These calculated values have been blurred a little, so none is exact.

The approximate DFT-HSE06 data give the association energy (Cl_C^{3+} + V_C^{+} → (Cl_C-V_C)^{4+}, energy cost of separating the pair) for Cl on C's site next to a vacancy of C in 4H-SiC (P63mc) (remark: Cl_C–v_C(+4) may not be converged) as about -0.49 eV.
For reference, the approximate PBE0 association energy (As_Si^{-} + As_Si^{-} → (As_Si-As_Si)^{2-}, energy cost of separating the pair) for a complex of an As-for-Si substitution and an As-for-Si substitution (As_Si–As_Si) in α-quartz SiO2 (remark: the host may rearrange around As_Si–As_Si(-2)) is about 0.08 eV.
Our approximate DFT-r2SCAN estimate of the association energy (Ca_Al^{0} + Ca_Al^{+} → (Ca_Al-Ca_Al)^{+}, energy cost of separating the pair) for a complex of a Ca-for-Al substitution and a Ca-for-Al substitution (Ca_Al–Ca_Al) in alpha-Al2O3 (R-3c, rhombohedral) (remark: the host may rearrange around Ca_Al–Ca_Al(+1)) is 0.19 eV.
The association energy (EF at the VBM, energy cost of separating the pair) obtained with approximate DFT-HSE06 for Si on In's site next to a vacancy of Ga in CuAu-I ordered InGaAs2 (P-4m2, an ordered alloy) (remark: Si_In–v_Ga(0) may not be converged; Si_In–v_Ga can rearrange into a lower defect; v_Ga can rearrange into a lower defect) is 0.6 eV.
For O on N's site next to a vacancy of N in Si2N2O (Cmc21) (remark: v_N can rearrange into a lower defect), the association energy (O_N^{0} + V_N^{-} → (O_N-V_N)^{-}, energy cost of separating the pair) expected from approximate DFT-HSE06 is 1.6 eV.
If you need the association energy (EF at midgap, energy cost of separating the pair) for B on Al's site next to B on Al's site in wurtzite AlN (P63mc), approximate DFT-HSE06 gives 0.2 eV.
The approximate DFT-r2SCAN prediction for the association energy (Ag_Zn^{-} + In_Zn^{+} → (Ag_Zn-In_Zn)^{0}, energy cost of separating the pair) of a complex of an Ag-for-Zn substitution and an In-for-Zn substitution (Ag_Zn–In_Zn) in zincite (ZnO) is about 0.36 eV.
Density functional theory with approximate DFT-HSE06 puts the association energy (C_O^{2-} + Si_Ga^{+} → (C_O-Si_Ga)^{-}, energy cost of separating the pair) for a complex of a C-for-O substitution and a Si-for-Ga substitution (C_O–Si_Ga) in beta-Ga2O3 at about 0.90 eV.
As for a complex of a B-for-Si substitution and a N antisite on the O site (B_Si–N_O) in sinoite (Si2N2O), the association energy (B_Si^{0} + N_O^{0} → (B_Si-N_O)^{0}, energy cost of separating the pair) with approximate DFT-r2SCAN comes out at about 1.40 eV.
With the approximate DFT-HSE06 functional, the association energy (EF at the CBM, energy cost of separating the pair) for a complex of an Al-for-In substitution and a Ga-for-In substitution (Al_In–Ga_In) in cubic In2O3 works out to 0.09 eV.
For Si on C's site next to interstitial N in 4H-SiC (P63mc) (remark: Si_C–N_i(+3) can rearrange into a lower defect; Si_C–N_i can rearrange into a lower defect; N_i can rearrange into a lower defect), the approximate DFT-HSE06 association energy (Si_C^{+} + N_i^{2+} → (Si_C-N_i)^{3+}, energy cost of separating the pair) is about 2.65 eV.
Within the approximate DFT-HSE06 approximation, the association energy (EF at midgap, energy cost of separating the pair) for a complex of a Mg-for-Si substitution and a Zr-for-Si substitution (Mg_Si–Zr_Si) in α-quartz SiO2 (P3_221, trigonal) takes the value -0.29 eV.
Our approximate DFT-HSE06 estimate of the association energy (Si_La^{+} + H_i^{-} → (Si_La-H_i)^{0}, energy cost of separating the pair) for a complex of a Si-for-La substitution and H in an interstitial position (Si_La–H_i) in hexagonal La2O3 is about 0.4 eV.
According to approximate DFT-HSE06, the association energy (EF at the VBM, energy cost of separating the pair) for Mg on Si's site next to interstitial K in alpha-quartz SiO2 (P3221) (remark: the host may rearrange around Mg_Si–K_i(+1); Mg_Si–K_i(+1) may not be converged; the host may rearrange around Mg_Si(+1); a lower state of Mg_Si(+1) may be missing) equals 0.65 eV.
We consider B on Si's site next to Ge on Si's site in diamond cubic Si (Fd-3m), for which the approximate DFT-HSE06 association energy (EF at the CBM, energy cost of separating the pair) is 0.11 eV.
Note on a complex of a Ti-for-In substitution and an O monovacancy (Ti_In–V_O) in bixbyite In2O3: association energy (Ti_In^{+} + V_O^{2+} → (Ti_In-V_O)^{3+}, energy cost of separating the pair) with approximate DFT-HSE06 is about -0.19 eV.
Applied to Sn on Hf's site next to interstitial F in monoclinic HfO2 (P21/c) (remark: Sn_Hf–F_i can rearrange into a lower defect; F_i can rearrange into a lower defect), approximate DFT-r2SCAN gives the association energy (Sn_Hf^{0} + F_i^{-} → (Sn_Hf-F_i)^{-}, energy cost of separating the pair) as 0.49 eV.
System: Al on Si's site next to interstitial C in 4H-SiC (P63mc); functional: approximate DFT-HSE06; association energy (Al_Si^{-} + C_i^{2+} → (Al_Si-C_i)^{+}, energy cost of separating the pair): 1.36 eV.
